{"formula": "monolayer SnSe2 on Pb(111)", "xc": "ML-r2SCAN+rVV10", "unrelaxed work of separation [J/m²]": 0.6}
{"formula": "ScIr on ZnO(10-10)", "xc": "ML-r²SCAN", "interface energy [J/m²]": -1.8}